Surrogate-model predictions

BaNp$_{2}$O$_{6}$ (R$\bar{3}$m) was studied in ML-r2SCAN meta-GGA, where its static relative permittivity equals 19. Within ML-r²SCAN+rVV10, Cd6PN2I3 (C2/m) is found to have a hole effective mass of 0.9 m_e. The (0001) surface plane of TlSbSe$_{2}$ (R$\bar{3}$m) (from the bulk band edges) was studied in ML-r²SCAN+rVV10, where its IP equals 3.5 eV. Within ML-r2SCAN meta-GGA, the Cr–Ho antisite pair in Ho$_{3}$CrB$_{7}$ (Cmcm) (charge: 0) is found to have a formation energy of a close antisite pair of 3.9 eV. the junction between β-Al$_{0.5}$In$_{0.25}$Ga$_{1.25}$O$_{3}$ and β-Al$_{1.25}$In$_{0.5}$Ga$_{0.25}$O$_{3}$ grown on β-Al$_{0.5}$In$_{0.5}$GaO$_{3}$(001) was studied in an ML model of a dielectric-dependent hybrid+SOC (remark: this method failed a lab check), where its band offset VBM(first layer) − VBM(second layer) equals 0.3 eV. VSb2 on AlGaN2(0001) was studied in ML-r²SCAN with HSE06 band edges (remark: this method failed a lab check), where its electron injection barrier equals 1.2 eV. Within ML-r2SCAN meta-GGA, amorphous Co$_{68}$W$_{4}$P$_{28}$ (at.%) (remark: a learned potential made the glass) is found to have a formation energy per atom of -0.2 eV per atom. Within ML-r²SCAN+rVV10 with HSE06 band edges, monolayer SnSe2 on Pt(100) (remark: this method failed a lab check) is found to have an electron injection barrier of 0.2 eV. V3Pb on amorphous Al2O3 was studied in ML-r2SCAN meta-GGA (remark: a learned potential made the glass; this method failed a lab check), where its effective work function of the metal on the dielectric equals 4.2 eV. Within ML-PBEsol+U, tetragonal Cu1 Mg1 O2 (P4/mmm, #123) (remark: without LO-TO splitting) is found to have a highest-frequency Γ mode without LO–TO splitting of 539 cm-1. amorphous Y0.6Er0.4O1.5 on GaN was studied in ML-r²SCAN with hybrid band edges (remark: a learned potential made the glass; this method failed a lab check; 4f levels left out), where its band offset CBM(insulator) − CBM(semiconductor) equals 1.3 eV. Lu$_{0.6}$Be$_{0.4}$O$_{1.3}$/InGaAs$_{2}$ was studied in ML-r²SCAN with hybrid band edges (remark: a learned potential made the glass; this method failed a lab check), where its band offset CBM(insulator) − CBM(semiconductor) equals 3.1 eV. Within ML-r2SCAN meta-GGA, the (001) surface plane of CrGe$_{3}$ (Pmma) is found to have an E$_{vac}$ − E$_{F}$ of 4.6 eV. the InAs(100) [F$\bar{4}$3m]/LaCuO$_{2}$(01$\bar{1}$2) [R$\bar{3}$m] interface was studied in ML-r²SCAN+rVV10 with HSE06 band edges, where its band offset VBM(film) − VBM(substrate) equals 1.8 eV. Na$_{21}$VZr$_{12}$O$_{35}$(NO$_{2}$) (Cm) was studied in ML-HSE06 hybrid DFT, where its estimated energy gap equals 2.9 eV. The (11$\bar{2}$) surface plane of La$_{6}$Ge$_{2}$PSe$_{3}$ (C2/m) was studied in an ML model of the study of adsorption in HSE06 (starting from r²SCAN's structures), where its HSE06 adsorption energy of CO equals -0.9 eV. Within ML-r2SCAN meta-GGA, the a-SiO$_{2}$/a-HfO$_{2}$ interface with Po–Ra oxide interlayer (cation ratio 50:50) (remark: a learned potential made the glass; this method failed a lab check; the HfO2 is largely crystalline) is found to have a shift in threshold voltage of -1.32 V. Ni$_{2}$Sc$_{3}$Si (R$\bar{3}$m) was studied in ML-r2SCAN meta-GGA, where its ρ(300 K) equals 40 μΩ cm. amorphous Si$_{0.54}$Hf$_{0.39}$B$_{0.07}$O$_{0.767}$N$_{0.799}$ was studied in ML-r²SCAN with HSE06's shift (remark: a learned potential made the glass; this method failed a lab check), where its estimated band gap energy by the Tauc method equals 4.0 eV. Within ML-r²SCAN+rVV10, amorphous (La$_{2}$O$_{3}$)$_{0.681}$(HfO$_{2}$)$_{0.269}$(SiO$_{2}$)$_{0.05}$ (remark: a learned potential made the glass) is found to have an E-modulus of 85 GPa. a crystalline HfC/SiO$_{2}$ stack was studied in ML-r2SCAN meta-GGA (remark: a learned potential made the glass; this method failed a lab check), where its effective work function of the metal on the dielectric equals 4.3 eV. C$_{4}$H$_{14}$N$_{2}$O$_{6}$S$_{2}$Zn (C2/c) was studied in ML-r²SCAN+rVV10, where its formation enthalpy equals -0.6 eV per atom. amorphous (TiO$_{2}$)$_{0.693}$(Ga$_{2}$O$_{3}$)$_{0.229}$(Y$_{2}$O$_{3}$)$_{0.078}$ was studied in ML-r2SCAN meta-GGA (remark: a learned potential made the glass), where its formation energy per atom equals -2.8 eV per atom. Within ML-r²SCAN with HSE06 band edges, ZrPt$_{3}$/GaN(10$\bar{1}$0) (remark: this method failed a lab check) is found to have an electron injection barrier of 1.1 eV. TiNi$_{2}$Ga/Si(001), with As segregation was studied in ML-r²SCAN with HSE06 band edges (remark: this method failed a lab check), where its electron injection barrier equals 0.3 eV. an Au(100) [Fm$\bar{3}$m]/ZrS(001) [P4/nmm] stack, coincidence cell 2 was studied in ML-r²SCAN+rVV10 (remark: this method failed a lab check), where its work of separation W$_{sep}$ equals 1.3 J/m2. Within ML-r²SCAN+rVV10, ML BiOBr/Cu(110) is found to have a work of adhesion W$_{adh}$ for rigid separation of 0.5 J/m2. ZnSiP$_{2}$ (P$\bar{1}$) was studied in ML-HSEsol (remark: without LO-TO splitting), where its highest-frequency Γ mode without LO–TO splitting equals 528 cm-1. Within ML-r²SCAN+rVV10, ML ZrS$_{3}$/Os(10$\bar{1}$0) is found to have a work of adhesion W$_{adh}$ for rigid separation of 4.1 J/m2. AsTeO$_{4}$Br (P$\bar{1}$) was studied in ML-HSE06 hybrid DFT (remark: without LO-TO splitting), where its highest-frequency Γ mode without LO–TO splitting equals 902 cm-1. MgB$_{3}$N$_{3}$Se (P$\bar{1}$) was studied in ML-HSE06 hybrid DFT, where its estimated energy gap equals 3.6 eV. Within ML-r²SCAN+rVV10, an Ag$_{2}$ZnSiO$_{4}$(010) [Pc]/PbClF(001) [P4/nmm] stack (remark: this method failed a lab check) is found to have a work of separation W$_{sep}$ of 0.7 J/m2.